Rough figures, taken from calculations and perturbed at random

Crystal, Symmetry, Case, Theory, Remark, Result
monoclinic HfO2, -, Mg on Hf moving with a neighbouring V_Hf in charge state -6, approximate r2SCAN, "The guest and the vacancy have formal charges of one sign, so they may repel, and be kept together only by the definition", migration barrier (along [0 0 1]) 2.15 eV
rhombohedral YOF, -, Pd in interstitial configuration in the +2 charge state, approximate r2SCAN, "In r2SCAN the search met a form with two or more host atoms on other elements' sites, 2.6 eV under the path's top; The r2SCAN search in 96 sites also met a path whose top is at only about 2.2 eV", diffusion barrier (within the (0 0 1) plane) 2.71 eV
zinc-blende CdTe, -, O atom at an interstitial site with charge 0, approximate r2SCAN, -, diffusion barrier (in all three dimensions) 0.81 eV
Y3Al5O12, Ia-3d, "W migration by the interstitial mechanism, garnet, charge +2, unpaired electrons: 2", approximate HSE06, -, migration enthalpy (in all three dimensions) 0.85 eV
ZnTe, -, "-3 state of Cu_Zn–V_Zn pair, zinc-blende", approximate HSE06, "The guest and the vacancy have formal charges of one sign, so they may repel, and be kept together only by the definition", migration barrier (in all three dimensions) 0.77 eV
GaAs, F-43m, "S on the As site paired with a As vacancy, q = -2, zinc-blende", approximate r2SCAN, -, migration barrier (in all three dimensions) 3.01 eV
bulk 2H-WSe2, -, "As on interstitial sites in charge state +1, unpaired electrons: 2", approximate HSE06, "r2SCAN's barrier changed by -0.17 eV from the smaller supercell to the larger, so it may not be converged in the cell's size", kinetic barrier to long-range diffusion (within the (0 0 1) plane) 0.73 eV
WS2, P63/mmc, "+1 state of Na in interstitial configuration, bulk 2H", approximate r2SCAN, "r2SCAN's barrier changed by -0.16 eV from the smaller supercell to the larger, so it may not be converged in the cell's size", migration enthalpy (within the (0 0 1) plane) 0.75 eV
SiC, -, "P_Si with a neighbouring V_Si in charge state +1, 3C", approximate HSE06, "In r2SCAN the search met a form with two or more host atoms on other elements' sites, 3.4 eV under the path's top; The program warned of excitonic_instability at the lowest form or on the highest hop, so an electronic state may not be the lowest; At the highest saddle the closed shell isn't the lowest electronic state; If the spin changes on the way, to 2 unpaired electrons, the barrier in r2SCAN could be as low as 5.68 eV; If the spin changes on the way, to 2 unpaired electrons, the barrier in HSE06 could be as low as 6.40 eV", rate-limiting migration barrier (in all three dimensions) 6.86 eV
C, -, "B_C–V_C pair in the -2 charge state, diamond-cubic, unpaired electrons: 1", approximate r2SCAN, -, migration energy (in all three dimensions) 3.94 eV
zinc-blende AlAs, -, "N_i in charge state 0, unpaired electrons: 1", approximate r2SCAN, -, rate-limiting migration barrier (in all three dimensions) 2.05 eV
In2O3, Ia-3, "interstitial Ru in the +4 charge state, bixbyite, unpaired electrons: 2", approximate r2SCAN, "The lowest form's or the saddle's largest moves, in the smaller cell and then in HSE06, add up to over 0.8 Å, so HSE06's value is less sure", migration barrier (in all three dimensions) 1.83 eV
Al2O3, R-3c, "Ta migration by the interstitial mechanism, corundum, charge +2, unpaired electrons: 1", approximate r2SCAN, -, migration barrier (along [0 0 1]) 2.85 eV
AlN, P63mc, "B_int with charge +3, wurtzite", approximate r2SCAN, -, migration energy (within the (0 0 1) plane) 1.02 eV
bixbyite Y2O3, -, mobile interstitial C in the -2 charge state, approximate r2SCAN, -, migration barrier (along [0 1 0]) 1.79 eV
ZnSe, F-43m, "vacancy-mediated Ni_Zn (V_Zn partner), q = -2, zinc-blende, unpaired electrons: 2", approximate r2SCAN, -, long-range migration barrier (in all three dimensions) 0.63 eV
LiTaO3, R3c, "B_i, q = +3, rhombohedral", approximate r2SCAN, -, activation energy for migration (along [1 2 -1]) 0.85 eV
wurtzite GaN, -, 0 state of Pt_i, approximate r2SCAN, -, kinetic barrier to long-range diffusion (within the (0 0 1) plane) 0.76 eV
TiO2, I41/amd, "Ru migration by the interstitial mechanism, anatase, charge +4, unpaired electrons: 2", approximate HSE06, -, energy barrier for diffusion (excluding formation) (in all three dimensions) 1.75 eV
La2O3, -, "Si atom at an interstitial site, q = +4, hexagonal", approximate HSE06, "The lowest form's or the saddle's largest moves, in the smaller cell and then in HSE06, add up to over 0.8 Å, so HSE06's value is less sure", hopping barrier for long-range diffusion (within the (0 0 1) plane) 2.79 eV
Si3N4, -, "Sn interstitial in charge state 0, β-phase", approximate r2SCAN, -, kinetic barrier to long-range diffusion (along [0 0 1]) 0.6 eV
HfZrO4, Pc, "interstitial Pt with charge +2, ordered ferroelectric", approximate r2SCAN, -, diffusion barrier (along [1 0 0]) 1.66 eV
Al, -, "Zn_Al bound to a nearest-neighbour Al vacancy, fcc", approximate r2SCAN, -, kinetic barrier to long-range diffusion (in all three dimensions) 0.52 eV